Output of a DFT surrogate.

Formula; Symmetry; Functional; Cohesive energy [eV/atom]
Na2TaSbO6; P4/mmm; ML-r2SCAN; 5.1
Cs2Sr2AsP; P4mm; ML-r²SCAN+rVV10; 3.0
V6ZnSb; Pmm2; ML-r2SCAN; 4.1
K4Y3NpS8; R-3m; ML-r²SCAN+rVV10; 5.0
PdAlF7; C222_1; ML-r2SCAN; 4.0
YOS; P2_1/m; ML-r²SCAN+rVV10; 6.3
La8SrP3S4; C2/m; ML-r²SCAN+rVV10; 5.7
BaGe8Pt12Au7; C2/m; ML-r2SCAN; 4.8
RbIn3S5; P2_12_12_1; ML-r2SCAN; 3.5
Ca4Dy3ScSe8; R-3m; ML-r2SCAN; 5.0
LuF2; P4_2/mnm; ML-r2SCAN; 5.8
H29C32S2N3O3; Cmm2; ML-r²SCAN+rVV10; 5.0
CsNa2LiI4; P-1; ML-r²SCAN+rVV10; 2.8
Sr3Ca4YRh8; P1; ML-r2SCAN; 4.2
Zr10Cd2Sn5Hg3Te10; P-6; ML-r2SCAN; 4.0
PdAsTe; P213; ML-r²SCAN+rVV10; 3.6
Cu4Te5Se; Pmmn; ML-r²SCAN+rVV10; 3.2
HfTiW14; Cmmm; ML-r2SCAN; 7.7
HfTa4; C2/m; ML-r2SCAN; 7.5
Ru11Si28; R-3m; ML-r2SCAN; 5.4
HLuMo2O6; Pmc2_1; ML-r2SCAN; 5.9
MnGeS3; R3m; ML-r²SCAN+rVV10; 3.9
Dy2Sr3Zn7; P-62m; ML-r2SCAN; 2.2
Hg3IrAg; Cmcm; ML-r2SCAN; 2.2
NiB4Cu4; I4/m; ML-r2SCAN; 4.9
LaNi2Pt3Sb4; Cm; ML-r²SCAN+rVV10; 4.9
PtNb4Mn5; P4/mmm; ML-r2SCAN; 4.8
GdTa3O9; P21/c; ML-r²SCAN+rVV10; 7.6
CaNi4In6; I-42m; ML-r2SCAN; 3.4
CaRh6GeAs3; P-6m2; ML-r2SCAN; 5.0
K15P3Ir2Se15; P2_13; ML-r²SCAN+rVV10; 3.3
Nb6V5; Ibam; ML-r2SCAN; 5.6